Approximate values from a learned model for possibly hypothetical materials (not calculations).

## Ni13Ga9 (space group P-1), (10-1) facet
ML-RPBE results
RPBE-calculated nitrogen adsorption energy ΔE_N*: 0.18 eV